A fitted model's guesses for materials that may not exist (not calculations):

We ran ML-HSE06 on Te63Si22Se15 glass (remark: a learned potential made the glass) and found that its predicted gap without tail states is 1.68 eV. We ran ML-HSE06 on Te72As21Ga7 glass (remark: a learned potential made the glass) and found that its predicted gap without tail states is 1.26 eV. We ran ML-r2SCAN+D3 on Se52Ge36Te12 glass (remark: a learned potential made the glass) and found that its predicted gap without tail states is 1.39 eV. We ran ML-HSE06 on Se56As34Ge10 glass (remark: a learned potential made the glass) and found that its predicted gap without tail states is 2.22 eV. When Al2O3-doped Ga2O3 glass (8 mol% Al2O3) is calculated with ML-HSE06 (remark: a learned potential made the glass), the predicted gap with tail states is 4.13 eV. We ran ML-HSE06 on S39As27Ge16Ga11Te7 glass (remark: a learned potential made the glass) and found that its predicted gap without tail states is 2.04 eV. We ran ML-HSE06 on Te71Ge13Ga8Si8 glass (remark: a learned potential made the glass) and found that its predicted gap without tail states is 1.36 eV. When Se72Sb13Ga9Si6 glass is calculated with ML-r2SCAN+D3 (remark: a learned potential made the glass), the predicted gap without tail states is 1.34 eV.